ML estimates for known or invented materials (not simulated directly):

an ML model of a dielectric-dependent hybrid+SOC run on Ca0.5Sr0.5SnO3/Pb0.5Sr0.5TiO3 heterostructure, (001) orientation, at the in-plane lattice constant of LaIn0.25Y0.75O3 (remark: this method failed a lab check) finished: hole barrier from the first layer into the second = -1.40 eV
an ML model of a dielectric-dependent hybrid+SOC run on SrSnO3/PbGe0.25Ti0.75O3 heterostructure, (001) orientation, at the in-plane lattice constant of K0.5Ag0.5NbO3 (remark: this method failed a lab check) finished: hole barrier from the first layer into the second = -1.77 eV
an ML model of a dielectric-dependent hybrid+SOC run on La0.5Bi0.5ScO3/BaTiO3 on KNbO3(001) (remark: this method failed a lab check) finished: hole barrier from the first layer into the second = 0.71 eV
an ML model of a dielectric-dependent hybrid+SOC run on PbTiO3/Ag0.5K0.5NbO3 heterostructure, (001) orientation, at the in-plane lattice constant of LaInO3 (remark: this method failed a lab check) finished: hole barrier from the first layer into the second = 0.58 eV
an ML model of a dielectric-dependent hybrid+SOC run on AgNbO3/BiGaO3 on CaTiO3(001) (remark: this method failed a lab check) finished: hole barrier from the first layer into the second = 0.09 eV
an ML model of a dielectric-dependent hybrid+SOC run on β-In2O3/β-Ga0.5Al1.5O3 heterostructure, (001) orientation, at the in-plane lattice constant of β-Ga2O3 (remark: this method failed a lab check) finished: hole barrier from the first layer into the second = 0.70 eV
an ML model of a dielectric-dependent hybrid+SOC run on SrZrO3/BiAlO3 on GdScO3(001) (remark: this method failed a lab check) finished: hole barrier from the first layer into the second = -1.01 eV
an ML model of a dielectric-dependent hybrid+SOC run on BaTiO3/NaSb0.5Ta0.5O3 heterostructure, (001) orientation, at the in-plane lattice constant of Sr0.5Pb0.5HfO3 (remark: this method failed a lab check) finished: hole barrier from the first layer into the second = 0.69 eV
an ML model of a dielectric-dependent hybrid+SOC run on AgNbO3/PbTiO3 on SrTiO3(001) (remark: this method failed a lab check) finished: hole barrier from the first layer into the second = -0.23 eV
an ML model of a dielectric-dependent hybrid+SOC run on β-Al1.5In0.25Ga0.25O3/β-Al0.5In0.25Ga1.25O3 on β-Al1.25In0.25Ga0.5O3(010) (remark: this method failed a lab check) finished: hole barrier from the first layer into the second = -0.31 eV
an ML model of a dielectric-dependent hybrid+SOC run on Bi0.5Y0.5ScO3/PbZrO3 heterostructure, (001) orientation, at the in-plane lattice constant of NdScO3 (remark: this method failed a lab check) finished: hole barrier from the first layer into the second = 0.00 eV
an ML model of a dielectric-dependent hybrid+SOC run on LaY0.5Al0.5O3/LaIn0.75Al0.25O3 heterostructure, (001) orientation, at the in-plane lattice constant of PrScO3 (remark: this method failed a lab check) finished: hole barrier from the first layer into the second = -0.23 eV
an ML model of a dielectric-dependent hybrid+SOC run on BaTi0.75Hf0.25O3/LaAlO3 heterostructure, (001) orientation, at the in-plane lattice constant of CaSnO3 (remark: this method failed a lab check) finished: hole barrier from the first layer into the second = -0.05 eV
an ML model of a dielectric-dependent hybrid+SOC run on CaZrO3/La0.5Bi0.5Al0.25Sc0.75O3 heterostructure, (001) orientation, at the in-plane lattice constant of SrTiO3 (remark: this method failed a lab check) finished: hole barrier from the first layer into the second = -1.26 eV
an ML model of a dielectric-dependent hybrid+SOC run on AgNbO3/LaAlO3 heterostructure, (001) orientation, at the in-plane lattice constant of SrTiO3 (remark: this method failed a lab check) finished: hole barrier from the first layer into the second = 0.90 eV
an ML model of a dielectric-dependent hybrid+SOC run on YInO3/Ba0.5Ca0.5Sn0.25Ge0.75O3 heterostructure, (001) orientation, at the in-plane lattice constant of BiScO3 (remark: this method failed a lab check) finished: hole barrier from the first layer into the second = 0.36 eV
an ML model of a dielectric-dependent hybrid+SOC run on β-Ga2O3/β-AlGaO3 heterostructure, (010) orientation, at the in-plane lattice constant of β-Al0.25In0.25Ga1.5O3 (remark: this method failed a lab check) finished: hole barrier from the first layer into the second = 0.01 eV
an ML model of a dielectric-dependent hybrid+SOC run on β-Ga1.25Al0.75O3/β-Al0.5In0.25Ga1.25O3 heterostructure, (010) orientation, at the in-plane lattice constant of β-Al0.5Ga1.5O3 (remark: this method failed a lab check) finished: hole barrier from the first layer into the second = -0.10 eV
an ML model of a dielectric-dependent hybrid+SOC run on β-Al0.25In0.5Ga1.25O3/β-Ga1.25Al0.75O3 heterostructure, (001) orientation, at the in-plane lattice constant of β-Ga2O3 (remark: this method failed a lab check) finished: hole barrier from the first layer into the second = 0.24 eV
an ML model of a dielectric-dependent hybrid+SOC run on KTaO3/Sr0.5Ba0.5GeO3 heterostructure, (001) orientation, at the in-plane lattice constant of La0.5Y0.5ScO3 (remark: this method failed a lab check) finished: hole barrier from the first layer into the second = -0.45 eV
an ML model of a dielectric-dependent hybrid+SOC run on SrSnO3/LaGa0.5In0.5O3 on Ba0.5Pb0.5HfO3(001) (remark: this method failed a lab check) finished: hole barrier from the first layer into the second = -0.55 eV
an ML model of a dielectric-dependent hybrid+SOC run on PbSnO3/SrZrO3 heterostructure, (001) orientation, at the in-plane lattice constant of LaInO3 (remark: this method failed a lab check) finished: hole barrier from the first layer into the second = 0.91 eV
an ML model of a dielectric-dependent hybrid+SOC run on β-Al0.5In0.25Ga1.25O3/β-Al1.25In0.5Ga0.25O3 heterostructure, (−201) orientation, at the in-plane lattice constant of β-Al1.5In0.5O3 (remark: this method failed a lab check) finished: hole barrier from the first layer into the second = 0.06 eV
an ML model of a dielectric-dependent hybrid+SOC run on β-Al0.25In0.25Ga1.5O3/β-Al1.5In0.25Ga0.25O3 heterostructure, (001) orientation, at the in-plane lattice constant of β-Al0.75Ga1.25O3 (remark: this method failed a lab check) finished: hole barrier from the first layer into the second = 0.32 eV